Estimates, from a fitted model

# ML-estimated band-gap energy [eV]; ML-estimated volume per atom [Å³]; ML-estimated bulk modulus B [GPa]
Ge2H4O19STe4: 4.0 12.1 41.6
Al0.02Ga1.98CdO4: 3.5 11.3 182
Ge0.04Si0.96: 1.1 20 93
Sr2ScAgSeO3 (P4/nmm): 2.6 17.0 84
Al5Cd4RbSe12: 2.6 27 32.5
Cl9Fe3Lu2S12Sr9: 1.9 24 48.3
Br33Ga3HfSe5: 2.5 34 9.7
Eu3K2O8Si2: 2.6 15.3 74
FeH8O5: 3.4 7.8 38.7
Zn0.8Hg0.2F2: 5.8 12.1 95
Ga2O0.01S2.99: 3.0 21 47.4
AsCu2EuS4: 1.6 20 60
As2MgMnO7: 3.8 12.0 89
Ag3LaP2S8: 2.7 22 37.5
Ga2Fe0.1Zn0.9O4: 3.7 10.5 201
AgBaGa3Se6: 2.3 26 40.5
CaNd6.9Ho0.1Fe8O24: 2.1 11.8 178
Cd3In3NO10: 3.0 12.9 139
K2Pt0.6Pb0.4I6: 1.4 40 13.5
B4EuNaPS10: 2.1 20 30.4
Cl8Ga2Hg3: 3.8 28 14.3
AsBaKS4: 2.9 28 21.5
Hg3S2I1.6Cl0.4: 2.4 29 23.6
OSeW: 1.4 16.0 79